# Approximate values from a learned model (not calculations)

1. Cu2SiTe2S (Cmc2_1): ML-DFT (r2SCAN) me* 0.5 mₑ
2. BaTi4O9 (Pmmn): ML-hybrid DFT (HSE06) predicted energy gap 4.4 eV
3. BaPbBr4 (P4/mmm): ML-r2SCAN+rVV10 modulus of rigidity 12 GPa
4. Au3Pt3Zr2 (R32), (01-15) facet: ML-DFT (r2SCAN) work function φ 4.5 eV
5. VTlTeO6 (P-1), (1-12) facet: ML-DFT (PBEsol) ionisation energy 6.9 eV
6. CuCoHf4P2 (Pm): ML-DFT (r2SCAN) (remark: without LO-TO splitting) highest phonon wavenumber at q = 0 (without LO–TO splitting) 357 cm-1
7. Sb (0001) coating on ZrSiO4 (100) (zircon type): ML-r2SCAN+rVV10 with HSE06 band edges n-SBH 2.0 eV
8. β-In0.25Ga1.75O3/β-Al0.75Ga1.25O3 on β-AlIn0.25Ga0.75O3(010): an ML model of a dielectric-dependent hybrid with spin–orbit coupling (remark: this method failed a lab check) VBO (β-In0.25Ga1.75O3 − β-Al0.75Ga1.25O3) 0.0 eV
9. HfZrN (P21/c), (001) surface: an ML model of the study of adsorption in HSE06 (starting from r2SCAN's structures) ΔE_ads(OH) at the HSE06 level -2.6 eV
10. Co2Fe3H5S10 (Pmn2_1), temp. 300 K: ML-DFT (r2SCAN) lattice thermal conductivity κl in the absence of isotopic disorder 5 W m⁻¹ K⁻¹
11. Au2PtSc3 (P4/mmm): ML-DFT (r2SCAN) predicted energy gap 0.0 eV
12. Co2MnPb (Fm-3m), (331) surface: ML-DFT (r2SCAN) work function φ 4.1 eV
13. ZnV (Imma): ML-DFT (r2SCAN) ħω_p 3.8 eV
14. a-Sn–S (23 at.% Sn and 77 at.% S): ML-r2SCAN+D3 (remark: a learned potential made the glass) per-atom formation energy -0.2 eV/atom
15. Cu3SiTe4 (I-42m): ML-DFT (r2SCAN) modulus of rigidity 23 GPa
16. I4/mmm Nd2O2Te(103) on F-43m BAs(110): ML-r2SCAN+rVV10 with HSE06 band edges (remark: 4f levels left out) VBO (Nd2O2Te − BAs) -0.3 eV
17. CdCuEr2 (P4/mmm), (103) facet: ML-DFT (r2SCAN) work function φ 3.5 eV
18. Sc4V2Fe6Si2W (P6_3/mmc), (10-10) facet: ML-DFT (r2SCAN) specific surface energy 2.2 J/m^2
19. CaFeRuP2 (I-4m2): ML-DFT (r2SCAN) ΔEf -0.8 eV/atom
20. NbScAs2 (R3m), (11-23) facet: ML-r2SCAN+rVV10 work function φ 3.9 eV
21. a-Si-Mg-O-N (cation ratio Si:Mg = 85:15, N/(N+O) = 0.13): ML-r2SCAN with HSE06's shift (remark: a learned potential made the glass; this method failed a lab check) predicted Tauc optical gap 6.1 eV
22. AlxGa1−xAs (x = 0.5625)/Si0.8125Ge0.0625Sn0.125 heterojunction on GaAs(001): ML-HSE06 with spin–orbit coupling (remark: this method failed a lab check) CBO (Si0.8125Ge0.0625Sn0.125 − Al0.5625Ga0.4375As) -0.5 eV
23. ordered Ba0.5Sr1.5MnF6 (Pm): ML-DFT (r2SCAN) static dielectric constant κ 11
24. Sn (101)/monolayer PtSe2: ML-r2SCAN+rVV10 ideal work of separation (unrelaxed) 0.5 J/m^2
25. amorphous Y48Si30Al22 oxide: ML-DFT (r2SCAN) (remark: a learned potential made the glass) predicted bandgap energy with band tails included 4.5 eV
26. La0.5Bi0.5Al0.75Sc0.25O3/LaScO3 on LaGaO3(001): an ML model of a dielectric-dependent hybrid with spin–orbit coupling (remark: this method failed a lab check) CBO (LaScO3 − La0.5Bi0.5Al0.75Sc0.25O3) 1.8 eV
27. Fe8H7 (Fm-3m), (100) surface: an ML model of the study of adsorption in HSE06+D4 (starting from r2SCAN's structures) energy change on hydrogen adsorption using the HSE06 hybrid functional with Grimme's D4 dispersion -0.5 eV
28. In4Ag4Ba (P4mm): ML-DFT (r2SCAN) modulus of rigidity 16 GPa
29. amorphous boron lanthanum aluminum oxide (B0.44La0.35Al0.21O1.5): ML-r2SCAN+rVV10 (remark: a learned potential made the glass) energy of formation ΔEf -3.2 eV/atom
30. NiPt4Zn5 (P4/mmm): ML-DFT (r2SCAN) predicted energy gap 0.0 eV
31. calcium tellurate (CaTeO4) (Pbcn): ML-DFT (r2SCAN) ε∞ 3.3
32. film of Fm-3m CaS (100) on P4_2/mnm MgSb2O6 (100): ML-r2SCAN+rVV10 with HSE06 band edges VBO (CaS − MgSb2O6) 2.5 eV